# Neural-network predictions (not calculations)

At the ML-r2SCAN shifted to the HSE06 gap level, La2Te6VZr (space group C2/m) shows a refractive index at long wavelengths of 3.45.